Task: estimate the ML-DFT-r2SCAN result for a (0001)-oriented surface of trigonal La2Pd6Al [P-3m1].
Answer: surface energy σ 1.19 J m-2

Task: estimate the ML-r²SCAN+rVV10 with HSE06 band edges result for the Sr (111)/Al2O3 (01−12) (corundum type) interface.
Answer: n-type SBH 2.84 eV

Q: What does ML-DFT-HSE06 give for MgBeB4C4 [Cm]?
A: The predicted E_gap is 1.47 eV.

Task: estimate the ML-r²SCAN and HSE06 result for cubic Ra2GdUO6 [Fm-3m].
Answer: low-frequency dielectric constant 25.4

Q: What does ML-DFT-r2SCAN give for a (001)-oriented surface of monoclinic MgScGaO4 [P2/m]?
A: The ionization potential (IP) is 7.08 eV.

Task: estimate the ML-DFT-HSE06 result for a-Si0.36Ta0.32Mg0.22Al0.1O1.89 (remark: a learned potential made the glass).
Answer: predicted Eg (with band tails) 5.06 eV

Task: estimate the ML-r²SCAN+rVV10 with HSE06 band edges result for the W (110)/wolframite-type MgWO4 (−111) interface.
Answer: n-type SBH 0.84 eV

Task: estimate the ML-DFT-HSE06 result for Y4CuTi2O11 [P4/mmm].
Answer: formation energy per atom -3.17 eV/atom

Task: estimate the ML-DFT-r2SCAN result for the (10-2) surface of YTa9MoW [P21/c].
Answer: surface energy σ 2.41 J m-2

Task: estimate the ML-DFT-r2SCAN result for Sn in Al at 900 K.
Answer: Gibbs energy of GB segregation -0.64 eV

Task: estimate the ML-r²SCAN+rVV10 result for SbAsSe4 [Cm].
Answer: effective hole mass 0.46 m0

Task: estimate the ML-r²SCAN+rVV10 result for a-Ge0.19Te0.16Se0.65 (remark: a learned potential made the glass).
Answer: E-modulus 14.4 GPa

Task: estimate the ML-r²SCAN+rVV10 result for LaMnInTe3 [Pnma].
Answer: shear elastic modulus 15.6 GPa

Task: estimate the ML-r²SCAN+U result for tetragonal Ag2WF6 [P4_2/mnm].
Answer: me* 1.32 m0

Q: What does ML-r²SCAN+rVV10 give for 1L-PtSe2 supported on Au (100)?
A: The work per unit area to rigidly separate the interface is 0.90 J m-2.

Q: What does ML-DFT-HSE06 give for AlNSBr3 [P21/c]?
A: The predicted E_gap is 3.02 eV.

Task: estimate the ML-r²SCAN, over all directions result for NaPtAsSeS [P21].
Answer: me* 0.53 m0

Task: estimate the ML-r²SCAN+rVV10 result for a-YSnSrHfOxNy (Y:Sn:Sr:Hf = 68:15:11:6, O:N = 60:40) (remark: a learned potential made the glass).
Answer: formation energy -2.61 eV/atom

Task: estimate the ML-DFT-r2SCAN result for largely disordered BeTi deposited on a-Al2O3 (remark: a learned potential made the glass).
Answer: unrelaxed Wad 4.01 J m-2

Task: estimate the ML-r²SCAN, quasi-harmonic to first order result for tetragonal InZr4N4 [I4/m].
Answer: αV/3 at 300 K (r2SCAN) 7.2 ppm/°C

Q: What does ML-r²SCAN+U+rVV10 give for monoclinic KTi2F7 [P2_1/m]?
A: The me* is 11.1 m0.

Q: What does ML-r²SCAN+rVV10 with HSE06 band edges give for the cubic InSb (111)A/cubic Ge (111) heterojunction?
A: The valence band offset Ev(InSb) − Ev(Ge) is -0.16 eV.

Task: estimate the ML-DFT-r2SCAN result for the Gd5Si3–GaAs (110) interface.
Answer: interfacial energy σ -1.07 J m-2

Q: What does ML-HSE06+SOC give for InAs0.125P0.75Sb0.125/GaAs0.25Sb0.75 on InP(110) (remark: this method failed a lab check)?
A: The valence band offset Ev(InAs0.125P0.75Sb0.125) − Ev(GaAs0.25Sb0.75) is -0.64 eV.

Task: estimate the ML-r²SCAN+rVV10 result for amorphous Zr58Al26Pb9Ba7 oxide (remark: a learned potential made the glass).
Answer: E-modulus 111 GPa

Q: What does ML-r²SCAN+rVV10 with HSE06 band edges give for the cubic ZnSe (111)A/monoclinic HfSe3 (001) heterojunction?
A: The valence band offset Ev(ZnSe) − Ev(HfSe3) is 0.47 eV.

Q: What does ML-r²SCAN+rVV10 give for cubic Ga4Si9P10Te3 [Pm-3]?
A: The bulk elastic modulus is 81 GPa.

Task: estimate the ML model of a dielectric-dependent hybrid+SOC result for SrHf0.25Sn0.75O3/PbHfO3 on PbSnO3(001) (remark: this method failed a lab check).
Answer: valence band offset Ev(SrHf0.25Sn0.75O3) − Ev(PbHfO3) -1.41 eV

Task: estimate the ML-DFT-r2SCAN result for Co0.45Al0.29Fe0.26 amorphous alloy (remark: a learned potential made the glass; the modulus is about 15% above a fully relaxed glass's).
Answer: E-modulus 155 GPa

Task: estimate the ML-DFT-r2SCAN result for cubic Zr3MoC4 [Pm-3m].
Answer: r2SCAN plasma frequency 4.22 eV

Q: What does ML-PBE0 give for Ra2LuNbO6 [R-3m] (remark: without LO-TO splitting)?
A: The highest Γ-point phonon frequency is 813 cm-1.

Task: estimate the ML-DFT-r2SCAN result for monoclinic Na2CoH4 [P2_1/c].
Answer: effective hole mass 10.4 m0